# Approximate values from a learned model

When iron-zinc-phosphorus metallic glass (74 at.% Fe, 17 at.% Zn and 9 at.% P) is calculated with ML-r2SCAN meta-GGA (remark: a learned potential made the glass), the mass density (ρ) is 7.41 g/cm3.
When iron-cobalt-boron metallic glass (84 at.% Fe, 8 at.% Co and 8 at.% B) is calculated with ML-r2SCAN meta-GGA (remark: a learned potential made the glass), the mass density (ρ) is 7.61 g/cm3.
When hafnium-platinum-silicon metallic glass (56 at.% Hf, 23 at.% Pt and 21 at.% Si) is calculated with ML-r2SCAN meta-GGA (remark: a learned potential made the glass), the mass density (ρ) is 13.53 g/cm3.
We ran ML-r2SCAN+rVV10 on a-In17.9Sn8.5W7.4O66.2 (remark: a learned potential made the glass) and found that its mass density (ρ) is 6.84 g/cm3.
When a-Zr23.4Pb14.9O61.7 is calculated with ML-r2SCAN+rVV10 (remark: a learned potential made the glass), the mass density (ρ) is 6.54 g/cm3.
When cobalt-iron-yttrium metallic glass (52 at.% Co, 28 at.% Fe and 20 at.% Y) is calculated with ML-r2SCAN meta-GGA (remark: a learned potential made the glass), the mass density (ρ) is 7.06 g/cm3.
We ran ML-r2SCAN+rVV10 on amorphous germanium-arsenic-selenium (62 at.% Ge, 20 at.% As and 18 at.% Se) (remark: a learned potential made the glass) and found that its mass density (ρ) is 5.03 g/cm3.
When amorphous silver-arsenic-selenium (10 at.% Ag, 43 at.% As and 47 at.% Se) is calculated with ML-r2SCAN+rVV10 (remark: a learned potential made the glass), the mass density (ρ) is 5.05 g/cm3.
When amorphous Ge22Si7Te67Se4 is calculated with ML-r2SCAN+rVV10 (remark: a learned potential made the glass), the mass density (ρ) is 5.13 g/cm3.
We ran ML-r2SCAN+rVV10 on a-Ti22.8Y7.4Mg6.6O63.2 (remark: a learned potential made the glass) and found that its mass density (ρ) is 4.15 g/cm3.
When a-Zr24.9La5.8Nb2.4B1O65.9 is calculated with ML-r2SCAN+rVV10 (remark: a learned potential made the glass), the mass density (ρ) is 5.55 g/cm3.
We ran ML-r2SCAN+rVV10 on amorphous Al62Mg38 oxide (remark: a learned potential made the glass) and found that its mass density (ρ) is 3.03 g/cm3.
When amorphous Si75Al25 oxynitride with 36% N is calculated with ML-r2SCAN+rVV10 (remark: a learned potential made the glass), the mass density (ρ) is 2.76 g/cm3.
When amorphous Co60Ni32Mo8 is calculated with ML-r2SCAN meta-GGA (remark: a learned potential made the glass), the mass density (ρ) is 9.13 g/cm3.
When a-Mg31.6Ti9.6Si2.6O56.1 is calculated with ML-r2SCAN+rVV10 (remark: a learned potential made the glass), the mass density (ρ) is 3.21 g/cm3.
We ran ML-r2SCAN+rVV10 on amorphous indium-boron-selenium (26 at.% In, 18 at.% B and 56 at.% Se) (remark: a learned potential made the glass) and found that its mass density (ρ) is 4.87 g/cm3.
We ran ML-r2SCAN+rVV10 on amorphous Ge35As9S28Te28 (remark: a learned potential made the glass) and found that its mass density (ρ) is 4.41 g/cm3.
When amorphous gallium-antimony-tellurium (29 at.% Ga, 18 at.% Sb and 53 at.% Te) is calculated with ML-r2SCAN+rVV10 (remark: a learned potential made the glass), the mass density (ρ) is 5.54 g/cm3.
When amorphous Al65Si23In12 oxide is calculated with ML-r2SCAN+rVV10 (remark: a learned potential made the glass), the mass density (ρ) is 3.47 g/cm3.
We ran ML-r2SCAN+rVV10 on a-Hf21.8Ta8.8Ba2O67.5 (remark: a learned potential made the glass) and found that its mass density (ρ) is 8.75 g/cm3.
When a-Zn12.8Ge11.7Sn9.4Si3.8O62.4 is calculated with ML-r2SCAN+rVV10 (remark: a learned potential made the glass), the mass density (ρ) is 5.11 g/cm3.
We ran ML-r2SCAN+rVV10 on amorphous Ni76B18P6 oxide (remark: a learned potential made the glass) and found that its mass density (ρ) is 4.62 g/cm3.
We ran ML-r2SCAN+rVV10 on a-Nb19Si10.2Ta4.7O39N27.1 (remark: a learned potential made the glass) and found that its mass density (ρ) is 5.08 g/cm3.
We ran ML-r2SCAN+rVV10 on a-Si20.2La6.7B6Zr2.5O64.5 (remark: a learned potential made the glass) and found that its mass density (ρ) is 3.36 g/cm3.